According to ML-DFT-r2SCAN, Bi2Mn2Ca [P2_1/m, #11] (remark: without LO-TO splitting) has a maximum zone-center phonon frequency (no LO-TO splitting) of 196 1/cm.
According to ML-r2SCAN+U, Nd7O17Se4Cl3 [P-1, #2] (remark: without LO-TO splitting) has a maximum zone-center phonon frequency (no LO-TO splitting) of 863 1/cm.
According to ML-PBE0, W4Ta2Er4TlCsO24 [P2, #3] (remark: without LO-TO splitting) has a maximum zone-center phonon frequency (no LO-TO splitting) of 963 1/cm.
According to ML-r2SCAN+rVV10, AgYZnSeS2 [Cmcm, #63] (remark: without LO-TO splitting) has a maximum zone-center phonon frequency (no LO-TO splitting) of 320 1/cm.
At the ML-HSEsol level, Fe4SiS8 [R3m, #160] (remark: without LO-TO splitting) shows a maximum zone-center phonon frequency (no LO-TO splitting) of 496 1/cm.
According to ML-DFT-r2SCAN, CuCaLi3N2 [Imma, #74] (remark: without LO-TO splitting) has a maximum zone-center phonon frequency (no LO-TO splitting) of 757 1/cm.
According to ML-DFT-r2SCAN, Ag3Ac3As4 [I-43d, #220] (remark: without LO-TO splitting) has a maximum zone-center phonon frequency (no LO-TO splitting) of 160 1/cm.
According to ML-r2SCAN+rVV10, PdLiRbBrCl3 [Amm2, #38] (remark: without LO-TO splitting) has a maximum zone-center phonon frequency (no LO-TO splitting) of 396 1/cm.